Machine-learning estimates, not calculations

{"formula": "film of cubic TmMg (100) on cubic rhodium (100)", "xc": "estimated r2SCAN+rVV10", "separation work [J/m²]": 4.79}
{"formula": "titanium aluminide (101) coating on lithium tantalate (112̄0) (lithium niobate structure)", "xc": "estimated r2SCAN+rVV10", "remark": "this method failed a lab check: a work of adhesion's change between two substrates", "ideal work of separation (W_sep) [J/m²]": 2.08}
{"formula": "film of tetragonal V₃S (110) on monoclinic indium disilicate (010)", "xc": "estimated r2SCAN+rVV10", "remark": "this method failed a lab check: work of separation", "separation work [J/m²]": 2.72}
{"formula": "film of tetragonal Hf₃Te₂ (001) on orthorhombic aluminum titanate (010)", "xc": "estimated r2SCAN+rVV10", "remark": "this method failed a lab check: work of separation", "separation work [J/m²]": 0.41}
{"formula": "iridium (111) coating on lanthanum indate (100) (orthorhombic perovskite structure)", "xc": "estimated r2SCAN+rVV10", "remark": "this method failed a lab check: a work of adhesion's change between two substrates", "ideal work of separation (W_sep) [J/m²]": 1.77}
{"formula": "lead (001) coating on thorium dioxide (111) (fluorite structure)", "xc": "estimated r2SCAN+rVV10", "remark": "this method failed a lab check: a work of adhesion's change between two substrates", "ideal work of separation (W_sep) [J/m²]": 0.39}
{"formula": "film of cubic copper (100) on trigonal Ti₆O (0001)", "xc": "estimated r2SCAN+rVV10", "separation work [J/m²]": 4.29}
{"formula": "film of cubic barium magnesium tungstate (110) on cubic cobalt(II,III) oxide (110)", "xc": "estimated r2SCAN+rVV10", "separation work [J/m²]": 1.56}